Learned estimates of DFT results for real and hypothetical materials:

When P42/mnm RuO2(110) on P-6m2 MoP(10-11) is calculated with ML-r2SCAN+rVV10 (remark: this method failed a lab check), the work of separation is 2.76 J/m^2.
When Cmcm HfGe2(010) on Immm Rb2PtS2(001) is calculated with ML-r2SCAN+rVV10 (remark: this method failed a lab check), the work of separation is 0.47 J/m^2.
When cubic NbIr3 (110) grown on cubic Cu (100) is calculated with ML-r2SCAN+rVV10 (remark: this method failed a lab check), the work of separation is 3.99 J/m^2.
When Im-3m Li(110) on R-3m Ca2AsI(0001) is calculated with ML-r2SCAN+rVV10 (remark: this method failed a lab check), the work of separation is 0.32 J/m^2.
When orthorhombic HfSi (210) grown on orthorhombic BaZnF4 (010) is calculated with ML-r2SCAN+rVV10 (remark: this method failed a lab check), the work of separation is 0.76 J/m^2.
We ran ML-r2SCAN+rVV10 on P63mc BeO(11-20) on P42/nmc ZrO2(001) (remark: this method failed a lab check) and found that its work of separation is 1.78 J/m^2.
When tetragonal MgF2 (100) grown on W (100) (Im-3m) is calculated with ML-r2SCAN+rVV10 (remark: this method failed a lab check), the work of separation is 1.18 J/m^2.
When monoclinic Cu6Sn5 (100) grown on tetragonal ThOS (001) is calculated with ML-r2SCAN+rVV10 (remark: this method failed a lab check), the work of separation is 0.81 J/m^2.
When tetragonal Ga2AsP (100) [zincblende (110)] grown on SiO2 (100) (P41212) is calculated with ML-r2SCAN+rVV10 (remark: this method failed a lab check), the work of separation is 1.75 J/m^2.
When orthorhombic PbBi2S4 (001) grown on tetragonal WSi2 (001) is calculated with ML-r2SCAN+rVV10 (remark: this method failed a lab check), the work of separation is 1.38 J/m^2.
We ran ML-r2SCAN+rVV10 on orthorhombic AgCu2PS4 (010) grown on cubic HfRu (111) (remark: this method failed a lab check) and found that its work of separation is 3.01 J/m^2.
When Im-3m Li(100) on P4/mbm YB4(001), fit 2 is calculated with ML-r2SCAN+rVV10 (remark: this method failed a lab check), the work of separation is 3.29 J/m^2.